These calculated values have been blurred a little, so none is exact

approximate HSE06 run on monoclinic ZrO2, Ge_Zr-Mg_Zr pair (remark: the host may rearrange around Ge_Zr–Mg_Zr(0)) finished: binding energy associated with Ge_Zr(0) + Mg_Zr(0) → Ge_Zr–Mg_Zr(0) = 0.54 eV
approximate HSE06 run on InGaZnO4 (P2/m), first-neighbour pair formed by Li occupying one Zn site and the Ga monovacancy, an ordered alloy (remark: Li_Zn–v_Ga(-4) can rearrange into a lower defect; Li_Zn–v_Ga(-4) may not be converged; Li_Zn–v_Ga can rearrange into a lower defect; v_Ga can rearrange into a lower defect) finished: binding energy of the -4 complex = -1.7 eV
approximate HSE06 run on HfZrO4 (Pc), Sr_Hf-Ta_Hf pair, an ordered alloy (remark: the host may rearrange around Sr_Hf–Ta_Hf(+2); the host may rearrange around Sr_Hf–Ta_Hf(+1)) finished: thermodynamic charge transition level (+2/+1) from the valence band = 0.24 eV
approximate HSE06 run on wurtzite BeO, Be vacancy paired with the O vacancy finished: thermodynamic charge transition level (-1/-2) from the valence band = 5.69 eV